Estimates from a network trained on simulations for possibly hypothetical materials (not calculations)

According to ML-r²SCAN, Li2ZnCd6P4Ru4Au3 (space group P4/mmm, No. 123) has a smallest principal plasma frequency of 2.03 eV. At the ML-r²SCAN level, CaIrZnIn (space group Cm, No. 8) shows a resistivity × MFP along the best axis of 11.3 ×10⁻¹⁶ Ω m². At the ML-r2SCAN+rVV10 level, Rb2CaCeSe4 (space group P2/m) shows a valence-band density-of-states effective mass of 2.14 m₀. According to ML-r²SCAN, Sc2W2C3 (space group C2/m, No. 12) has a density of states at the Fermi energy of 0.259 per eV per atom.